Approximate values from a learned model for possibly hypothetical materials:

Zr3Sb4C6 (R-3m); ML-r2SCAN; orientation-averaged linear expansion coefficient α(300 K) 8.5 10⁻⁶/K
amorphous Ge32Se36Te32; ML-r²SCAN+D3 (remark: a learned potential made the glass); formation energy per atom -0.06 eV/atom
Rb2KPu3O12 (R-3m); ML-r²SCAN+U; estimated VBM–CBM gap 1.60 eV
Na2Fe3O6 (P-1); ML-r²SCAN+U; average electron effective mass 3.0 m₀
CaY2Hf8Zr4In15 (P4mm); ML-r2SCAN; formation energy -0.39 eV/atom
RbUBr6 (C2/m); ML-r²SCAN+rVV10; average electron effective mass 6.1 m₀
LaInO3/PbZrO3 heterojunction, strained to BaSnO3 (001); an ML model of a dielectric-dependent hybrid + SOC (remark: this method failed a lab check); conduction band offset Ec(PbZrO3) − Ec(LaInO3) -0.63 eV
Cu2ZnGa (Pmmn); ML-r2SCAN; plasma energy ħω_p 7.93 eV